Surrogate-model predictions

formula & space group & system & functional & result \\
\hline
bixbyite In2O3 & - & tungsten replacing an indium atom paired with a nickel interstitial & ML-predicted HSE06 & neutral binding energy 0.53 eV \\
wurtzite GaN & P63mc & In_Ga-La_Ga complex & estimated HSE06 & binding energy (positive if they attract) (In_Ga(0) + La_Ga(+1) → In_Ga–La_Ga(+1)) -0.01 eV \\
ZB GaAs & - & 1NN complex of O at a site normally held by As with an interstitial K atom & ML-HSE06 & binding energy associated with O_As(-1) + K_i(+1) → O_As–K_i(0) 0.9 eV \\
α-Al2O3 & - & N on O's site next to interstitial Na & ML-HSE06 & complex binding energy for total charge +4 -0.94 eV \\
silicon & - & Sb_Si substitutional defect and Se substituting for Si side by side & ML-predicted HSE06 & binding energy (positive if they attract) (Sb_Si(+1) + Se_Si(0) + e⁻ → Sb_Si–Se_Si(0)) 0.78 eV \\
4H-SiC & - & substitutional As on the Si site immediately neighbouring a single O atom replacing Si & estimated HSE06 & energy gain upon As_Si(+1) + O_Si(+2) → As_Si–O_Si(+3) -0.73 eV \\
wurtzite ZnO & - & first-neighbour pair formed by the Sn-on-Zn substitution and substitutional Ga on the Zn site & estimated HSE06 & reaction energy gain for Ga_Zn(+1) + Sn_Zn(+1) → Ga_Zn–Sn_Zn(+2) -0.49 eV \\
beta-Ga2O3 & C2/m & nearest-neighbour pair of interstitial N and N at a site normally held by O & ML-HSE06 & binding energy (positive if they attract) (N_O(0) + N_i(+1) → N_O–N_i(+1)) 1.38 eV \\
monoclinic ZrO2 & - & extra, interstitial Cr atom beside Ti in place of one Zr atom & ML-predicted HSE06 & binding energy associated with Ti_Zr(-1) + Cr_i(-1) → Ti_Zr–Cr_i(-2) 0.43 eV \\
wurtzite BeO & - & Br on O's site next to Ge on Be's site & ML-predicted HSE06 & binding energy (positive if they attract) (Br_O(-1) + Ge_Be(-1) → Br_O–Ge_Be(-2)) 2.62 eV \\
cubic ZnS & - & Te_S-V_Zn pair & estimated HSE06 & binding energy associated with Te_S(+2) + v_Zn(+1) → Te_S–v_Zn(+3) 2.97 eV \\
h-BN & - & B_N-Ge_B pair & ML-predicted HSE06 & neutral binding energy 2.73 eV \\